Surrogate-model predictions

formula & theory & remark & work of separation [J/m²] \\
\hline
Nb$_4$AlC$_3$(0001) (P6$_3$/mmc) on top of YSi$_2$(001) (I4$_1$/amd) & ML-predicted r²SCAN+rVV10 & - & 4.04 \\
Nb$_5$Te$_4$(110) (I4/m) on top of Xe(111) (Fm-3m) & ML-predicted r²SCAN+rVV10 & this method failed a lab check: work of separation & 0.19 \\
Y$_3$TaO$_7$(110) (C222$_1$) on top of CeO$_2$(111) (Fm-3m) & ML-predicted r²SCAN+rVV10 & - & 2.39 \\
Al3Sc(111) on B-ended NbB2(0001) (aluminium diboride structure) & ML-predicted r²SCAN+rVV10 & this method has passed no lab check, and failed one on pairs that react & 3.11 \\